Machine-learning estimates, not calculations

Formula; Theory; Remark; Result
SrHg(111)/PrOI(001) junction; ML-r2SCAN+rVV10; this method failed a lab check: work of separation; work per unit area to separate the interface into two free surfaces 0.34 J/m2
NiSi(001)/TlInS2(0001) junction; ML-r2SCAN+rVV10; this method failed a lab check: work of separation; work per unit area to separate the interface into two free surfaces 0.58 J/m2
film of Ni(001) on andalusite-type Al2SiO5(001); ML-r2SCAN+rVV10; this method failed a lab check: a work of adhesion's change between two substrates; reversible work per unit area to separate the interface into two free surfaces 1.2 J/m2
TaSi2(10-11)/PtS(101) junction; ML-r2SCAN+rVV10; this method failed a lab check: work of separation; work per unit area to separate the interface into two free surfaces 2.53 J/m2
rhombohedral LaAlO3(0001)/SrSb2O6(11-20) junction; ML-r2SCAN+rVV10; -; work per unit area to separate the interface into two free surfaces 2.18 J/m2
SrBi2Ta2O9(100)/monoclinic Al2O3(100) junction; ML-r2SCAN+rVV10; -; work per unit area to separate the interface into two free surfaces 0.95 J/m2
AlSb(111)B/SnS(100) junction; ML-r2SCAN+rVV10; -; work per unit area to separate the interface into two free surfaces 0.64 J/m2
tetragonal MoO2(100)/TaAs(101) junction; ML-r2SCAN+rVV10; -; work per unit area to separate the interface into two free surfaces 1.47 J/m2
I4/mcm Zr2Ni(101) on P63/mmc ZrNi3(10-10); ML-r2SCAN+rVV10; -; work per unit area to separate the interface into two free surfaces 4.12 J/m2
Fm-3m Cs2SnCl6(100) on I-42d CdSnAs2(110); ML-r2SCAN+rVV10; -; work per unit area to separate the interface into two free surfaces 0.19 J/m2
Fm-3m Al(100) on P42/mnm CoGa3(100); ML-r2SCAN+rVV10; -; work per unit area to separate the interface into two free surfaces 2.45 J/m2
Hf3AlN(010)/ZrGe(110) junction; ML-r2SCAN+rVV10; -; work per unit area to separate the interface into two free surfaces 3.07 J/m2
Sn(110)/CaTi2O4(001) junction; ML-r2SCAN+rVV10; -; work per unit area to separate the interface into two free surfaces 1.38 J/m2
Cu2ZnGeSe4(101)/MnO2(110) junction; ML-r2SCAN+rVV10; -; work per unit area to separate the interface into two free surfaces 1.26 J/m2
Pd16S7(110)/Sr3BiN(110) junction; ML-r2SCAN+rVV10; this method failed a lab check: work of separation; work per unit area to separate the interface into two free surfaces 1.96 J/m2
SrS(100)/ZnSb2O6(100) junction; ML-r2SCAN+rVV10; -; work per unit area to separate the interface into two free surfaces 0.72 J/m2
Pm-3m ScPt(110) on Cmc21 BaMgF4(010); ML-r2SCAN+rVV10; this method failed a lab check: work of separation; work per unit area to separate the interface into two free surfaces 0.64 J/m2
NbSi2(0001)/TiB2(0001) junction; ML-r2SCAN+rVV10; -; work per unit area to separate the interface into two free surfaces 5.28 J/m2
ScPO4(110)/PtF4(100) junction; ML-r2SCAN+rVV10; -; work per unit area to separate the interface into two free surfaces 0.78 J/m2
I4/mcm Ta2Ni(110) on P63/mmc Sr(0001); ML-r2SCAN+rVV10; -; work per unit area to separate the interface into two free surfaces 2.26 J/m2
TiRe(110)/AlP(110) junction; ML-r2SCAN+rVV10; this method failed a lab check: work of separation; work per unit area to separate the interface into two free surfaces 3.3 J/m2
I4/mmm Bi2O2Te(101) on I41/amd LuVO4(100); ML-r2SCAN+rVV10; -; work per unit area to separate the interface into two free surfaces 0.45 J/m2
I4/mcm Ta2Si(211) on F-43m ZnSe(100); ML-r2SCAN+rVV10; this method failed a lab check: work of separation; work per unit area to separate the interface into two free surfaces 1.82 J/m2
YGe3(010)/NbAu2(10-10) junction; ML-r2SCAN+rVV10; -; work per unit area to separate the interface into two free surfaces 4.12 J/m2